The numbers that follow are not calculations or measurements: all are machine-learned estimates of what the specified method would give. Some random noise has been added.

Evaluating the segregation energy (dopant energy at the best interface site minus that inside the semiconductor) for Y (hcp) on Ge (001) with an extra Au atom between lattice sites at the interface (remark: an idealized interface) with ML-predicted DFT (r2SCAN) gives -3.24 eV.
For the best-site segregation energy for an interface between Hf5Si3 and Si (111) containing an interstitial Mo atom (remark: an idealized interface), the ML-predicted DFT (r2SCAN) value is -3.4 eV.
Our ML-predicted DFT (r2SCAN) estimate of the interface segregation energy (lowest-energy interface site minus semiconductor bulk site) for a single Sc interstitial where ZrGe2 meets Si (001) (remark: an idealized interface) is -1.7 eV.
For interstitial Pt located at the Si (110)/VSi2 boundary (remark: an idealized interface), the ML-predicted DFT (r2SCAN) segregation energy is about -2.3 eV.
For reference, the ML-predicted DFT (r2SCAN) interface segregation energy (lowest-energy interface site minus semiconductor bulk site) for Ga occupying one Ge site at the interface of LaRh2 (relaxed from COD 1539384) on Ge (110) (remark: an idealized interface) is -0.24 eV.
The ML-predicted DFT (r2SCAN) value of the solute segregation energy (energy with the dopant at its preferred interface site less that with it in the semiconductor) for Ge on a host lattice site at the boundary between Si (001) and a film of NbGe2 (remark: an idealized interface) is about -0.1 eV.
The ML-predicted DFT (r2SCAN) functional places the interfacial segregation energy (energy at the preferred interface site, taking the semiconductor interior as zero) for the amorphous In0.8Nb0.2O1.7/Si (001) interface with the O interstitial (remark: an idealized interface; a learned potential made the glass) at -1.97 eV.
The segregation energy (best interface site versus semiconductor bulk, negative values favour pile-up) obtained with ML-predicted DFT (r2SCAN) for an extra Cr atom between lattice sites where Y meets Si (110) (remark: an idealized interface) is about -2.5 eV.
Within ML-predicted DFT (r2SCAN), the energy of segregation (dopant at the optimal interface site minus dopant in the semiconductor) for C occupying one Si site at the SiGe (001) face beneath a layer of Y (remark: an idealized interface) comes to about -0.3 eV.
The table lists the ML-predicted DFT (r2SCAN) interface segregation energy (lowest-energy interface site minus semiconductor bulk site) for B at an interstitial site in the interfacial region of Zn (hcp)/Si (111) (remark: an idealized interface) as about -2.3 eV.
For the dopant segregation energy of C substituting for Ge sitting between the amorphous La2O3 film and the Ge (001) surface (remark: an idealized interface; a learned potential made the glass), ML-predicted DFT (r2SCAN) yields -1.3 eV.
Checked the ML-predicted DFT (r2SCAN) segregation energy per dopant atom for N at an interstitial site at an interface site in the YGe/SiGe (110) stack (remark: an idealized interface) and got -2.8 eV.
The ML-predicted DFT (r2SCAN) prediction for the segregation energy per dopant atom of Sn at a site normally held by Ge placed at the Li-on-Ge (111) interface (remark: an idealized interface) is about 0.0 eV.
At the ML-predicted DFT (r2SCAN) level, the segregation energy (dopant energy at the best interface site minus that inside the semiconductor) for Mg on Si (001) with the Cl interstitial at the interface (remark: an idealized interface) is -2.8 eV.
In ML-predicted DFT (r2SCAN), the segregation energy (negative when the best interface site is more stable than a site inside the semiconductor) associated with C occupying one Si site at an interface site in the HfZn2/Si (110) stack (remark: an idealized interface) is -0.7 eV.
Modelling Fe (bcc) on Ge (110) with the Cu_i defect at the interface (remark: an idealized interface) with ML-predicted DFT (r2SCAN), one finds that the segregation energy per dopant atom is -1.33 eV.
The ML-predicted DFT (r2SCAN) data give the segregation energy per atom (most stable interface position minus a position inside the semiconductor) for the Bi-on-Si substitution at the amorphous Y0.8Ta0.2O1.7/SiGe3 (001) interface (remark: an idealized interface; a learned potential made the glass) as -0.3 eV.
Question: For an interface between Sb and SiGe (110) containing one Nb atom in an interstitial position (remark: an idealized interface), what is the energy of segregation (dopant at the optimal interface site minus dopant in the semiconductor) in ML-predicted DFT (r2SCAN)? Answer: -1.4 eV.
